Neural-network predictions (not calculations)

With ML-r2SCAN+rVV10, we obtain for Na₃BaSr₂Sb₃ [Amm2, No. 38] (300 K) a lattice thermal conductivity κ_L of 2.2 W m-1 K-1.
Calculations on Ce₂N₂Te [Ibam, No. 72] (300 K) with ML-r²SCAN yield a lattice thermal conductivity κ_L of 6 W m-1 K-1.
Calculations on CuPbO₃ [Pnma, No. 62] (300 K) with ML-r²SCAN yield a lattice thermal conductivity κ_L of 5 W m-1 K-1.
Calculations on Ba₇Zr(BO₃)₆ [Cm, No. 8] (300 K) with ML-r²SCAN yield a lattice thermal conductivity κ_L of 0.8 W m-1 K-1.
Calculations on MgPa₂O₆ [Pnnm, No. 58] (300 K) with ML-r²SCAN yield a lattice thermal conductivity κ_L of 6 W m-1 K-1.
Calculations on Sc₇GaO₁₂ [C2/c, No. 15] (300 K) with ML-r²SCAN yield a lattice thermal conductivity κ_L of 9 W m-1 K-1.
With ML-r²SCAN, we obtain for Li2Al2SiS6 [Cc] (at 300 K) a lattice thermal conductivity κ_L of 3.4 W m-1 K-1.
Calculations on Y₆In₂SiS₁₄ [C2, No. 5] (300 K) with ML-r²SCAN yield a lattice thermal conductivity κ_L of 1.0 W m-1 K-1.
Calculations on KZnPO₄ (potassium zinc phosphate) [P2₁/c, No. 14] (300 K) with ML-r²SCAN yield a lattice thermal conductivity κ_L of 0.8 W m-1 K-1.
With ML-r2SCAN+rVV10, we obtain for Sr2InSb7Te14 [P2/m] (at 300 K) a lattice thermal conductivity κ_L of 0.7 W m-1 K-1.
Calculations on LiYSnS₄ [Imma, No. 74] (300 K) with ML-r²SCAN yield a lattice thermal conductivity κ_L of 4 W m-1 K-1.
Calculations on YTiSbO6 [P-31c] (at 300 K) with ML-r²SCAN yield a lattice thermal conductivity κ_L of 8 W m-1 K-1.
Calculations on Ba4SnAs3PPd3O24 [P312] (at 300 K) with ML-r²SCAN yield a lattice thermal conductivity κ_L of 3.3 W m-1 K-1.
Calculations on CaGa₂O₄ (calcium gallate) [Pnma, No. 62] (300 K) with ML-r2SCAN+U yield a lattice thermal conductivity κ_L of 8 W m-1 K-1.
With ML-r2SCAN+rVV10, we obtain for AgMg₂GaTe₄ [Ima2, No. 46] (300 K) a lattice thermal conductivity κ_L of 1.9 W m-1 K-1.
Calculations on RhPoCl [P4/nmm, No. 129] (300 K) with ML-r2SCAN+rVV10 yield a lattice thermal conductivity κ_L of 6 W m-1 K-1.
Calculations on AlGaSe₃ [P1̄, No. 2] (300 K) with ML-r²SCAN yield a lattice thermal conductivity κ_L of 4 W m-1 K-1.
Calculations on CoSnNbO₆ [P4₂nm, No. 102] (300 K) with ML-r2SCAN+U yield a lattice thermal conductivity κ_L of 14 W m-1 K-1.
With ML-r2SCAN+rVV10, we obtain for Ga₂US₄ [Pnc2, No. 30] (300 K) a lattice thermal conductivity κ_L of 2.6 W m-1 K-1.
Calculations on CoSc₂O₄ [Fd3̄m, No. 227] (300 K) with ML-r2SCAN+U yield a lattice thermal conductivity κ_L of 21 W m-1 K-1.
Calculations on Sc2TeO6 [P321] (at 300 K) with ML-r²SCAN yield a lattice thermal conductivity κ_L of 7 W m-1 K-1.
With ML-r2SCAN+U, we obtain for La₂SrIrO₆ [R3̄, No. 148] (300 K) a lattice thermal conductivity κ_L of 2.4 W m-1 K-1.
Calculations on Ca₂As₂O₇ (calcium pyroarsenate) [Fd3̄m, No. 227] (300 K) with ML-r²SCAN yield a lattice thermal conductivity κ_L of 8 W m-1 K-1.
Calculations on Fe2HfO4 [P4/n] (at 300 K) with ML-r2SCAN+U yield a lattice thermal conductivity κ_L of 5 W m-1 K-1.
Calculations on Cu₂Se₂O₅Cl₂ [P4̄, No. 81] (300 K) with ML-r²SCAN yield a lattice thermal conductivity κ_L of 0.9 W m-1 K-1.
With ML-r2SCAN+rVV10, we obtain for RbNa3Si8O18 [P21/c] (at 300 K) a lattice thermal conductivity κ_L of 1.4 W m-1 K-1.
Calculations on Bi2FePd3O8 [P-1] (at 300 K) with ML-r2SCAN+U yield a lattice thermal conductivity κ_L of 5 W m-1 K-1.
Calculations on NaIrTeO₆ [P3̄1c, No. 163] (300 K) with ML-r²SCAN yield a lattice thermal conductivity κ_L of 7 W m-1 K-1.
With ML-r2SCAN+U, we obtain for Ho2Zn(SO4)2(TeO3)2 [P-1] (at 300 K) a lattice thermal conductivity κ_L of 1.6 W m-1 K-1.
With ML-r²SCAN, we obtain for NaZn(CO₃)(OH) [Pmn2₁, No. 31] (300 K) a lattice thermal conductivity κ_L of 1.9 W m-1 K-1.
With ML-r²SCAN, we obtain for Sr2ScAlO5 [P21/c] (at 300 K) a lattice thermal conductivity κ_L of 2.9 W m-1 K-1.
With ML-r²SCAN, we obtain for NaLaS₂ (sodium lanthanum sulfide) [P2₁/c, No. 14] (300 K) a lattice thermal conductivity κ_L of 1.6 W m-1 K-1.